# Values estimated by a neural network for known or invented materials (not simulated directly)

At the ML-r²SCAN+rVV10 level, amorphous H0.47Si0.3C0.23 (1.766 g/cm3) (remark: a learned potential made the glass) shows a formation energy per atom (E_form) of -0.01 eV/atom.
According to ML-r²SCAN+rVV10, amorphous Ga28Sb34Te38 (remark: a learned potential made the glass) has a formation energy per atom (E_form) of -0.13 eV/atom.
According to ML-DFT (r2SCAN), amorphous Mo45Ta6W49 (remark: a learned potential made the glass) has a formation energy per atom (E_form) of 0.37 eV/atom.
According to ML-r²SCAN+rVV10, amorphous Si59Y34Al7 oxide (remark: a learned potential made the glass) has a formation energy per atom (E_form) of -3.29 eV/atom.
According to ML-r²SCAN+rVV10, amorphous Ge67Mo33 (2.402 g/cm3) (remark: a learned potential made the glass) has a formation energy per atom (E_form) of 0.24 eV/atom.
At the ML-r²SCAN+rVV10 level, amorphous Ge15Sb50Te35 (remark: a learned potential made the glass) shows a formation energy per atom (E_form) of 0.08 eV/atom.
At the ML-DFT (r2SCAN) level, amorphous Mn83P6Sc11 (remark: a learned potential made the glass) shows a formation energy per atom (E_form) of 0.08 eV/atom.
At the ML-r²SCAN+rVV10 level, amorphous C97Ti3 (3.021 g/cm3) (remark: a learned potential made the glass) shows a formation energy per atom (E_form) of 0.57 eV/atom.
At the ML-r²SCAN+rVV10 level, amorphous C59N41 (2.146 g/cm3) (remark: a learned potential made the glass) shows a formation energy per atom (E_form) of -0.04 eV/atom.
According to ML-r²SCAN+rVV10, amorphous Ge0.65Al0.35OxNy (N/(N+O) = 0.21) (remark: a learned potential made the glass) has a formation energy per atom (E_form) of -1.85 eV/atom.
At the ML-r²SCAN+rVV10 level, amorphous Si81Ca12Ni7 oxynitride with 33% N (remark: a learned potential made the glass) shows a formation energy per atom (E_form) of -2.28 eV/atom.
At the ML-r²SCAN+rVV10 level, amorphous Ge94B6 oxide (remark: a learned potential made the glass) shows a formation energy per atom (E_form) of -1.75 eV/atom.
According to ML-DFT (r2SCAN), amorphous Co69Fe20La11 (remark: a learned potential made the glass) has a formation energy per atom (E_form) of 0.07 eV/atom.
At the ML-r²SCAN+rVV10 level, amorphous Si0.8B0.16Ti0.04O1.92 (remark: a learned potential made the glass) shows a formation energy per atom (E_form) of -2.92 eV/atom.
According to ML-r²SCAN+rVV10, amorphous In56Zn44 oxide (remark: a learned potential made the glass) has a formation energy per atom (E_form) of -1.67 eV/atom.
According to ML-r²SCAN+rVV10, amorphous Si63Zr37 oxynitride with 14% N (remark: a learned potential made the glass) has a formation energy per atom (E_form) of -2.88 eV/atom.